Surrogate-model predictions

We ran estimated HSE06 on the nearest-neighbour pair of an extra Fe atom between lattice sites and an interstitial Li atom in α-Al2O3 and found that its energy lowering upon pairing, Fe_i(+2) + Li_i(+1) → Fe_i–Li_i(+3) is -0.55 eV.
We ran surrogate HSE06 on a nearest-neighbor pair of Mo substituting for Si and substitutional Ba on the Si sublattice in orthorhombic Si2N2O and found that its defect-pair binding energy for Ba_Si(-1) + Mo_Si(0) → Ba_Si–Mo_Si(-1) is 1.51 eV.